Estimates, from a fitted model

# ML-estimated bulk modulus [GPa]; ML-estimated highest phonon frequency [meV]; ML-estimated Young modulus [GPa]; ML-estimated atomic volume [Å³]; ML-estimated thermal conductivity λ [W/(cm K)]
Zr0.04Ti0.96C0.98 is 240 75.8 450 10.71 0.39
NdB2 is 142 79.5 260 13.11 0.30
YSrCo2.94Fe1.06O7 is 131 85.9 140 12.31 0.033
YO1.4Ag0.016H0.184 is 137 110 180 13.76 0.038
Y2MnCdS6 is 69 46.2 72 22.0 0.014
Te2.32Sb4.68Mo3 is 105 32.6 150 22.8 0.039
Mo3N3Cl5 is 29.6 125 47 19.79 0.049
B0.432EuPd3Si0.048 is 129 43.8 110 16.48 0.15
SrAgF3 is 63 48.2 57 16.02 0.012
Zn0.9Cd0.1S is 75 42.0 80 20.3 0.066
Ta0.5Ne0.5 is 101 54.4 130 14.56 0.27
RbPt2S3 is 33.8 46.4 37 23.8 0.033
Se0.92As0.08O2 is 31.4 115 38 14.70 0.022
Rb2TeF6 is 19.2 67.3 25 18.12 0.008
SrAuO is 67 55.1 77 19.81 0.026
Pd4Si2O7(OH)2 is 80 246 80 11.73 0.069